Estimates from a network trained on simulations for real and hypothetical materials (not simulated directly).

Calculations on SrRuOF$_4$ (Pbcm) with ML-hybrid DFT (HSE06) yield an estimated band gap of 2.14 eV.
With ML-DFT (r2SCAN), we obtain for Y$_2$BiSbPd$_4$ (P-3m1) a bulk modulus of 108 GPa.
With ML-DFT (r2SCAN), we obtain for a neutral V vacancy in V2Pd8Si (Immm) (V-rich) a formation energy of 1.95 eV.
Calculations on a Bi$_2$Te$_2$S(100) slab (Pnma) with ML-r2SCAN+rVV10 yield a surface energy of 0.23 J/m².
With ML-hybrid DFT (HSE06), we obtain for HgInLaTe$_3$S (P1) an electronic permittivity of 8.6.
Calculations on Ra$_3$SiO$_5$ (I4/mcm) with ML-GW (G0W0 from r2SCAN) yield an estimated band gap of 5.26 eV.
With ML-r2SCAN+rVV10, we obtain for AlOI (Pnma) a shear modulus of 19.8 GPa.
Calculations on single-layer GeSe on an As (01-12) electrode with ML-r2SCAN+rVV10 with HSE06 band edges (remark: this method failed a lab check) yield an electron barrier of 1.17 eV.
With ML-HSE06 with spin–orbit coupling, we obtain for the CdSe/CdS heterojunction on InP(110) (remark: this method failed a lab check) a hole barrier from the first layer into the second of 0.71 eV.
Calculations on the InGaP (62.5% In)/GaAsP (43.75% P) heterojunction on GaAs$_{0.375}$Sb$_{0.625}$(001) with ML-HSE06 with spin–orbit coupling (remark: this method failed a lab check) yield a hole barrier from the first layer into the second of -0.36 eV.
With ML-r2SCAN+rVV10, we obtain for an AgAl$_3$As$_2$Se$_2$(001) slab (P-4m2) an ionization potential of 5.42 eV.
With ML-r2SCAN with HSE06 band edges, we obtain for the Yb/4H-SiC (000-1) interface (remark: this method failed a lab check) an electron barrier of 2.25 eV.
Calculations on Ni4OF6 (P-1) with ML-hybrid DFT (HSE06) yield an estimated band gap of 4.85 eV.
With ML-r2SCAN+rVV10 with HSE06 band edges, we obtain for cubic ZnGa$_2$O$_4$ (100) covered by tetragonal Rb$_2$HgO$_2$ (001), fit 2 a valence offset (film less substrate) of 1.78 eV.
Calculations on Al0.125Ga0.875Sb/Al0.5Ga0.5As0.4375Sb0.5625 on InAs(110) with ML-HSE06 with spin–orbit coupling (remark: this method failed a lab check) yield a hole barrier from the first layer into the second of 0.34 eV.
With ML-GW (G0W0 from r2SCAN), we obtain for RbGdW$_2$O$_8$ (I-4) an estimated band gap of 6.38 eV.